Calculated results with some random noise added

Crystal & Symmetry & Case & Method & Remark & Result \\
\hline
ZnGaInO$_4$ & P2/m, monoclinic & Mg$_\text{Zn}$–N$_\text{O}$ pair, ordered alloy phase & approximate HSE06 & Mg_Zn–N_O(+5) has rearranged away from the named sites; Mg_Zn–N_O(+5) may not be converged; N_O(+5) may not be converged & binding energy (positive if they attract) (Fermi level at the valence band's top) -0.55 eV \\
4H-SiC & - & F$_\text{C}$–N$_\text{C}$ pair & approximate HSE06 & F_C–N_C(+4) may not be converged & binding energy (positive if they attract) (F_C(+3) + N_C(+1) → F_C–N_C(+4)) -1.39 eV \\